Estimated by a model fitted to DFT

## Ge, vacancy-mediated I_Ge (V_Ge partner) carrying total charge +1, diamond-cubic
ML-r2SCAN results
migration barrier: 1.51 eV

## wurtzite AlN, As_Al-C_Al complex
surrogate HSE06 results
energy released by the reaction As_Al(0) + C_Al(-1) → As_Al–C_Al(-1): 1.76 eV

## β-Ga2O3, extra C atom between lattice sites with Si on the Ga sublattice as its nearest neighbour
surrogate HSE06 results
association energy for Si_Ga(+1) + C_i(0) → Si_Ga–C_i(+1): 0.16 eV

## Si2N2O (Cmc21), V_N-O_i pair
ML-HSE06 results
binding energy (positive if they attract) (v_N(-1) + O_i(-2) → v_N–O_i(-3)): -0.25 eV

## SiGe, Se_i^-2, ordered zinc-blende
surrogate r2SCAN results
hopping barrier for long-range diffusion: 1.33 eV

## zinc-blende AlAs, Fe-on-Al substitution with Ga on the Al sublattice as its nearest neighbour
ML-HSE06 results
remark: shallow levels aren't counted
+1/0 level relative to the VBM: 0.04 eV

## CuAu-I ordered InGaAs2 (P-4m2), Ba substituting for Ga in the first coordination shell of Mg occupying one In site, an ordered alloy
estimated HSE06 results
pair binding energy (Ba_Ga(0) + Mg_In(-1) → Ba_Ga–Mg_In(-1)): 0.19 eV

## monoclinic HfO2, nearest-neighbor pair of interstitial chromium and titanium in place of one hafnium atom
ML-estimated HSE06 results
remark: shallow levels aren't counted
(-1/-2) level measured from the valence band maximum: 5.11 eV

## monoclinic ZrO2, Cr(i)^+2
ML-predicted r2SCAN results
kinetic barrier to long-range diffusion: 2.72 eV

## cubic BAs (F-43m), Li replacing a B atom paired with substitutional Y on the B sublattice
surrogate HSE06 results
remark: shallow levels aren't counted
location of ε(+1/0) above the valence band edge: 0.07 eV

## SiC (P63mc), vacancy-assisted W on C sites (with V_C) in charge state -2, 4H
ML-estimated r2SCAN results
energy barrier for diffusion (excluding formation): 4.05 eV

## α-quartz GeO2 (P3121), nearest-neighbor pair of a Cr_i interstitial and interstitial C
ML-predicted HSE06 results
remark: shallow levels aren't counted
ε(+2/+1) − E_V: 2.58 eV